Learned estimates of DFT results (not simulated directly):

ML-HSE06 with spin–orbit coupling run on AlGaP (Al fraction 0.1875)/InGaAs (In fraction 0.1875) heterojunction, pseudomorphic on GaAs(001) (remark: this method failed a lab check) finished: ΔEv (Al0.1875Ga0.8125P relative to In0.1875Ga0.8125As) = -0.5 eV
ML-HSE06 with spin–orbit coupling run on Al0.1875Ga0.8125As0.75P0.25/In0.4375Al0.3125Ga0.25P on GaAs(001) (remark: this method failed a lab check) finished: ΔEv (Al0.1875Ga0.8125As0.75P0.25 relative to In0.4375Al0.3125Ga0.25P) = 0.5 eV
ML-HSE06 with spin–orbit coupling run on In0.3125Al0.6875As0.5625P0.4375/AlAs heterojunction, pseudomorphic on GaAs(001) (remark: this method failed a lab check) finished: ΔEv (In0.3125Al0.6875As0.5625P0.4375 relative to AlAs) = 0.1 eV
ML-HSE06 with spin–orbit coupling run on In0.125Al0.375Ga0.5P/AlP on GaAs0.9375P0.0625(001) (remark: this method failed a lab check) finished: ΔEv (In0.125Al0.375Ga0.5P relative to AlP) = 0.3 eV
ML-HSE06 with spin–orbit coupling run on AlGaAs (Al fraction 0.125)/In0.25Al0.375Ga0.375As0.75P0.25 heterojunction, pseudomorphic on GaAs(001) (remark: this method failed a lab check) finished: ΔEv (Al0.125Ga0.875As relative to In0.25Al0.375Ga0.375As0.75P0.25) = 0.2 eV
ML-HSE06 with spin–orbit coupling run on In0.1875Al0.1875Ga0.625P/SiGe (Ge fraction 0.71875) heterojunction, pseudomorphic on Si0.25Ge0.75(001) (remark: this method failed a lab check) finished: ΔEv (In0.1875Al0.1875Ga0.625P relative to Si0.28125Ge0.71875) = -0.8 eV
ML-HSE06 with spin–orbit coupling run on AlGaP (Al fraction 0.375)/In0.1875Al0.375Ga0.4375As heterojunction, pseudomorphic on In0.125Al0.875As(001) (remark: this method failed a lab check) finished: ΔEv (Al0.375Ga0.625P relative to In0.1875Al0.375Ga0.4375As) = -0.2 eV
ML-HSE06 with spin–orbit coupling run on InAlP (In fraction 0.8125)/CdS0.25Se0.625Te0.125 heterojunction, pseudomorphic on ZnTe(001) (remark: this method failed a lab check) finished: ΔEv (In0.8125Al0.1875P relative to CdS0.25Se0.625Te0.125) = 0.3 eV